Machine-learning estimates, not calculations

Q: What does ML-DFT-HSE06 give for a Hf–Si defect pair (Hf_{Zn}–Si_{O}) in monoclinic InGaZnO4 (space group P2/m) (ordered alloy phase) (remark: shallow levels aren't counted)?
A: The transition level above valence band (+6/+4) is 1 eV.

Q: What does ML-predicted DFT-r2SCAN give for Br interstitial migration in cubic C (space group Fd-3m) (diamond-cubic, neutral charge state)?
A: The migration barrier is 4.98 eV.

Q: What does estimated DFT-HSE06 give for a Ti–C defect pair (Ti_{W}–C_{i}) in 2H-WS2 (space group P63/mmc)?
A: The binding energy (positive if they attract) (Fermi level at the valence band's top) is 1.78 eV.

Task: estimate the ML-DFT-r2SCAN result for Si interstitial migration in tetragonal SnO2 (space group P42/mnm) (rutile, 2+ charge state).
Answer: migration barrier 0.96 eV

Task: estimate the surrogate DFT-HSE06 result for a Ba–Li defect pair (Ba_{Al}–Li_{Al}) in α-Al2O3.
Answer: binding energy (positive if they attract) (Ba_Al(+1) + Li_Al(+1) → Ba_Al–Li_Al(+2)) 2.06 eV

Task: estimate the ML-predicted DFT-HSE06 result for a Ge–Sn defect pair (Ge_{C}–Sn_{C}) in 4H-SiC (space group P63mc).
Answer: binding energy (positive if they attract) (Ge_C(0) + Sn_C(+1) → Ge_C–Sn_C(+1)) -0.02 eV

Task: estimate the ML-estimated DFT-HSE06 result for Ca on La's site next to Li on La's site in rhombohedral LaAlO3 (space group R-3c) (remark: shallow levels aren't counted).
Answer: transition level above valence band (-1/-2) 0.92 eV

Q: What does ML-DFT-HSE06 give for a Ba–Ti defect pair (Ba_{Zr}–Ti_{Zr}) in baddeleyite (ZrO2)?
A: The binding energy (positive if they attract) (between neutral defects) is 1.01 eV.

Task: estimate the ML-DFT-HSE06 result for a Co–O defect pair (Co_{i}–O_{i}) in h-BN (remark: shallow levels aren't counted).
Answer: transition level above valence band (0/-1) 2.8 eV

Task: estimate the ML-estimated DFT-HSE06 result for an Al–O defect pair (Al_{Hf}–O_{Hf}) in polar orthorhombic HfO2 (space group Pca21).
Answer: binding energy (positive if they attract) (Al_Hf(-1) + O_Hf(0) → Al_Hf–O_Hf(-1)) 0.69 eV

Q: What does estimated DFT-HSE06 give for Cl on Ge's site next to Si on Ge's site in diamond-cubic Ge (space group Fd-3m) (remark: shallow levels aren't counted)?
A: The transition level below conduction band (+2/+1) is 0.56 eV.

Q: What does surrogate DFT-HSE06 give for a S–H defect pair (S_{O}–H_{i}) in c-In2O3?
A: The binding energy (positive if they attract) (S_O(+4) + H_i(+1) → S_O–H_i(+5)) is -1 eV.

Task: estimate the ML-estimated DFT-HSE06 result for a Nb–Ga defect pair (Nb_{Ga}–Ga_{i}) in monoclinic Ga2O3 (remark: shallow levels aren't counted).
Answer: transition level above valence band (+5/+3) 2.02 eV

Task: estimate the surrogate DFT-HSE06 result for a Si–Y defect pair (Si_{As}–Y_{Ga}) in GaAs.
Answer: binding energy (positive if they attract) (Si_As(-1) + Y_Ga(0) → Si_As–Y_Ga(-1)) -0.12 eV

Task: estimate the ML-predicted DFT-HSE06 result for a vacancy of Si next to interstitial Cu in alpha-quartz SiO2 (space group P3221) (remark: shallow levels aren't counted).
Answer: transition level above valence band (-1/-2) 5.02 eV

Q: What does surrogate DFT-HSE06 give for Pd migration by the interstitial mechanism in ZnS (space group F-43m) (zinc-blende, charge 0)?
A: The migration barrier is 0.52 eV.

Q: What does ML-estimated DFT-HSE06 give for a S–Sb defect pair (S_{N}–Sb_{Al}) in AlN (remark: shallow levels aren't counted)?
A: The transition level above valence band (0/-1) is 4.8 eV.

Task: estimate the ML-predicted DFT-HSE06 result for W on Be's site next to interstitial F in wurtzite BeO (space group P63mc).
Answer: binding energy (positive if they attract) (W_Be(+1) + F_i(-1) → W_Be–F_i(0)) 1.66 eV

Task: estimate the ML-DFT-r2SCAN result for Ga interstitial migration in ZnSe (1+ charge state).
Answer: migration barrier 0.96 eV

Q: What does surrogate DFT-HSE06 give for Pt on Si's site next to interstitial Cu in diamond cubic Si (space group Fd-3m)?
A: The binding energy (positive if they attract) (Fermi level at the conduction band's bottom) is 1.05 eV.

Task: estimate the ML-DFT-r2SCAN result for Sn interstitial migration in AlAs (4+ charge state).
Answer: migration barrier 2.12 eV

Task: estimate the ML-predicted DFT-HSE06 result for diffusion of the Ta_{Ga}-V_{Ga} complex in GaP (1- charge state).
Answer: migration barrier 2.24 eV

Q: What does ML-estimated DFT-r2SCAN give for vanadium interstitial migration in tetragonal GeO2 (space group P42/mnm) (rutile, 3+ charge state)?
A: The migration barrier is 1.01 eV.

Task: estimate the surrogate DFT-r2SCAN result for Be interstitial migration in cubic Sc2O3 (space group Ia-3) (bixbyite, 2+ charge state).
Answer: migration barrier 1.87 eV

Task: estimate the surrogate DFT-HSE06 result for an As–Se defect pair (As_{In}–Se_{P}) in InP (remark: shallow levels aren't counted).
Answer: transition level below conduction band (+2/+1) 1.33 eV

Q: What does surrogate DFT-HSE06 give for Mn migration by the interstitial mechanism in GaSb (space group F-43m) (zinc-blende, charge +2)?
A: The migration barrier is 0.61 eV.

Q: What does ML-estimated DFT-HSE06 give for a Ga–S defect pair (Ga_{F}–S_{F}) in fluorite CaF2?
A: The binding energy (positive if they attract) (Ga_F(+4) + S_F(+3) → Ga_F–S_F(+7)) is -0.97 eV.

Task: estimate the ML-estimated DFT-HSE06 result for a Sn–Zn defect pair (Sn_{Cd}–Zn_{Cd}) in CdTe.
Answer: binding energy (positive if they attract) (Sn_Cd(0) + Zn_Cd(0) → Sn_Cd–Zn_Cd(0)) 0.13 eV

Task: estimate the ML-DFT-HSE06 result for an In–Ni defect pair (In_{Ga}–Ni_{i}) in GaN.
Answer: binding energy (positive if they attract) (In_Ga(0) + Ni_i(+2) → In_Ga–Ni_i(+2)) 0.02 eV

Task: estimate the estimated DFT-HSE06 result for Be on Ti's site next to Ga on Ti's site in rutile TiO2 (space group P42/mnm) (remark: shallow levels aren't counted).
Answer: transition level above valence band (-1/-3) 0.85 eV

Q: What does ML-DFT-HSE06 give for a Mn–Sn defect pair (Mn_{Ge}–Sn_{Ge}) in zinc-blende SiGe (ordered alloy phase) (remark: shallow levels aren't counted)?
A: The transition level above valence band (0/-1) is 0.81 eV.

Task: estimate the ML-predicted DFT-HSE06 result for interstitial N next to interstitial vanadium (V, which isn't a vacancy) in Cu2O (space group Pn-3m).
Answer: binding energy (positive if they attract) (N_i(-1) + vanadium_i(+1) → N_i–vanadium_i(0)) 1.78 eV